Surrogate-model predictions

1. δ-NbN (100)/cubic GaN (100) stack: ML-estimated r2SCAN+rVV10 (remark: this method failed a lab check: work of separation) work of separation 3.98 J/m²
2. fcc Pt (100)/cubic TiIr₃ (111) stack: ML-estimated r2SCAN+rVV10 work of separation 4.97 J/m²